- amorphous Si57Al39B4 oxynitride with 45% N: ML-r²SCAN+rVV10 (remark: a learned potential made the glass) Young's modulus (Y) 167 GPa
- a-IGTO (Ga:In:Sn = 58:32:10): ML-r²SCAN+rVV10 (remark: a learned potential made the glass) formation energy per atom -1.91 eV atom⁻¹
- amorphous Al16Si5Se79: ML-r²SCAN+rVV10 (remark: a learned potential made the glass) Young's modulus (Y) 16.8 GPa
- In(101)/LiTaO3(11−20) (lithium niobate structure): ML-r²SCAN+rVV10 with HSE06 band edges n-type Schottky barrier height 0.92 eV
- Sr2Rh3Si in R-3m, (10-11) surface: ML-r2SCAN work function Φ 2.36 eV
- triclinic Be11S13Zn3 in P1, temperature: 300: ML-r2SCAN directionally averaged lattice thermal conductivity κ_l at room temperature for a monoisotopic composition (Peierls–Boltzmann equation, r2SCAN) 22.5 W/m·K
- Ag0.5K0.5NbO3/KNbO3 heterojunction, strained to BiScO3 (001): an ML model of a dielectric-dependent hybrid + spin-orbit coupling (remark: this method failed a lab check) conduction band step from the first layer to the second layer -0.06 eV
- monoclinic As2S6Sr3 in P21/c: ML-r2SCAN predicted E_gap 2.21 eV